Estimated by a model fitted to DFT

P-3m1 HfSe2(0001) on R-3 CaSnO3(10-14) by estimated r2SCAN+rVV10 => work of interfacial separation 0.36 J/m2
P-6m2 ZrTe(10-11) on P63/mmc Zr2InN(10-10) by estimated r2SCAN+rVV10 => work of interfacial separation 1.34 J/m2
KDyS2(0001)/Rb2SnCl6(110) stack by estimated r2SCAN+rVV10 => work of interfacial separation 0.27 J/m2
CuAu(101) in contact with TaN-terminated Ta2N(10−11) (ε-Fe2N type) by estimated r2SCAN+rVV10 (remark: this method has passed no lab check, and failed one on pairs that react) => work of separation (WoS) 2.52 J/m2
Fm-3m Al(100) on P21 HfZrO4(001) [ferroelectric hafnia (100)] by estimated r2SCAN+rVV10 (remark: this method failed a lab check: work of separation) => work of interfacial separation 1.17 J/m2
PdTe(10-11)/Zr2N2S(0001) stack by estimated r2SCAN+rVV10 (remark: this method failed a lab check: work of separation) => work of interfacial separation 0.73 J/m2
Ag3AsS4(010)/Bi2O2Te(101) stack by estimated r2SCAN+rVV10 => work of interfacial separation 0.44 J/m2
RbI(100)/WO3(001) stack by estimated r2SCAN+rVV10 => work of interfacial separation 0.24 J/m2
CdCl2(0001)/Ca4P2O(101) stack by estimated r2SCAN+rVV10 => work of interfacial separation 0.38 J/m2
BaSrTi2O6(100) [perovskite (110)]/SrSnO3(001) stack by estimated r2SCAN+rVV10 => work of interfacial separation 2.89 J/m2
CuAu(101) on TiO2(101) (rutile structure) by estimated r2SCAN+rVV10 (remark: this method failed a lab check: a work of adhesion's change between two substrates) => work of separation (WoS) 0.81 J/m2
TiAl(101)/Sr4As2O(001) stack by estimated r2SCAN+rVV10 (remark: this method failed a lab check: work of separation) => work of interfacial separation 1.28 J/m2
CuAu(001)/SnO2(110) stack by estimated r2SCAN+rVV10 (remark: this method failed a lab check: work of separation) => work of interfacial separation 1.94 J/m2
Ti2O(01-11)/KCuO2(010) stack by estimated r2SCAN+rVV10 (remark: this method failed a lab check: work of separation) => work of interfacial separation 4.6 J/m2
I41/a SrZnF4(112) on R-3m KErTe2(0001) by estimated r2SCAN+rVV10 => work of interfacial separation 0.43 J/m2
Cu2GeTe3(101)/V3Sn(111) stack by estimated r2SCAN+rVV10 => work of interfacial separation 3.24 J/m2
Zn(0001) in contact with LiTaO3(11−20) (lithium niobate type) by estimated r2SCAN+rVV10 (remark: this method failed a lab check: a work of adhesion's change between two substrates) => work of separation (WoS) 0.57 J/m2
ZrB2(11-20)/CaS(100) stack by estimated r2SCAN+rVV10 (remark: this method failed a lab check: work of separation) => work of interfacial separation 1.05 J/m2
PbI2(0001) [4H polytype]/Tb2O2Te(101) stack by estimated r2SCAN+rVV10 => work of interfacial separation 0.34 J/m2
YCo5(11-21)/Ni3P(100) stack by estimated r2SCAN+rVV10 => work of interfacial separation 4.1 J/m2
InSe(0001) [P-6m2]/Bi2O2Se(112) stack by estimated r2SCAN+rVV10 => work of interfacial separation 0.31 J/m2
GeSe(100)/Bi2Te3(0001) stack by estimated r2SCAN+rVV10 => work of interfacial separation 0.34 J/m2
GdGaO3(100)/LiB3O5(100) stack by estimated r2SCAN+rVV10 => work of interfacial separation 1.89 J/m2
AuZn(111)/Cu3Au(111) stack by estimated r2SCAN+rVV10 => work of interfacial separation 2.53 J/m2
BiTi8O7(010)/BaAgP(0001) stack by estimated r2SCAN+rVV10 (remark: this method failed a lab check: work of separation) => work of interfacial separation 1.07 J/m2
Pt(110)/Ta2B(211) stack by estimated r2SCAN+rVV10 => work of interfacial separation 5.72 J/m2
Co2MnSi(211)/cubic PbTiO3(100) stack by estimated r2SCAN+rVV10 (remark: this method failed a lab check: work of separation) => work of interfacial separation 1.74 J/m2
CuInTe2(001)/TmNiSb(100) stack by estimated r2SCAN+rVV10 => work of interfacial separation 1.76 J/m2
SrHfO3(101)/KNbO3(100) stack by estimated r2SCAN+rVV10 => work of interfacial separation 1.11 J/m2
LaRh2(111)/LaH2(111) stack by estimated r2SCAN+rVV10 => work of interfacial separation 1.82 J/m2
LaMg2(110)/Te(10-10) stack by estimated r2SCAN+rVV10 (remark: this method failed a lab check: work of separation) => work of interfacial separation 2.64 J/m2
ZrNi3(0001)/LaN(100) stack by estimated r2SCAN+rVV10 (remark: this method failed a lab check: work of separation) => work of interfacial separation 1.82 J/m2